Task: estimate the ML-r²SCAN result for cubic Ni6AlGe (space group Fm-3m).
Answer: predicted band gap 0.00 eV

Q: What does ML-r²SCAN give for TiBeGe (space group P63/mmc)?
A: The energy of formation is -0.47 eV/atom.

Q: What does ML-r2SCAN+rVV10 give for triclinic C4H8AsOPS2 (space group P-1)?
A: The hole mass is 4.9 m_e.

Task: estimate the ML-r2SCAN+rVV10 with HSE06 band edges result for Sn (101) [I4_1/amd] on top of RbH (100) [Fm-3m] (remark: this method failed a lab check).
Answer: electron barrier 1.72 eV

Q: What does ML-r2SCAN+rVV10 give for a-AsSeS (atomic ratio As:Se:S = 35:44:21) (remark: a learned potential made the glass)?
A: The density is 3.96 g/cm³.

Q: What does ML-r²SCAN give for trigonal Rb3ScV2O8 (space group P-3m1)?
A: The shear modulus is 31.1 GPa.

Task: estimate the ML-r²SCAN result for the (10-11) facet of hexagonal BaRu4W6 (space group P-6m2).
Answer: surface energy 2.09 J/m2

Task: estimate the ML-HSE result for a-Al–Y–Ti–Si–O (26.2 at.% Al, 8.6 at.% Y, 2.3 at.% Ti, 2 at.% Si and 60.9 at.% O) (remark: a learned potential made the glass).
Answer: predicted gap with tail states 4.74 eV